Estimates for ideal, clean interfaces

formula; functional; remark; W_sep [J m-2]
cubic KZnF3(110) covered by orthorhombic SrZrO3(001); ML-estimated r2SCAN+rVV10; -; 2.2
rhombohedral NaHF2(01-12) covered by hexagonal Hf3Al3C5(0001); ML-estimated r2SCAN+rVV10; this method failed a lab check: work of separation; 1.1
orthorhombic YGe3(010) covered by fcc Ac(110); ML-estimated r2SCAN+rVV10; -; 2.8
monazite NdPO4(010) covered by cubic HfC(100); ML-estimated r2SCAN+rVV10; this method failed a lab check: work of separation; 0.8
hexagonal KSnAs(10-10) covered by orthorhombic CaBr2(010); ML-estimated r2SCAN+rVV10; -; 0.4
TiN(001) on MoB2(01−12) (rhombohedral MoB2 structure); ML-estimated r2SCAN+rVV10; this method has passed no lab check, and failed one on pairs that react; 2.1
Pm-3n V3Ge(100) on I4/m Nb5Se4(100); ML-estimated r2SCAN+rVV10; -; 2.4
orthorhombic La3TaO7(001) covered by perovskite CaSnO3(001); ML-estimated r2SCAN+rVV10; -; 1.5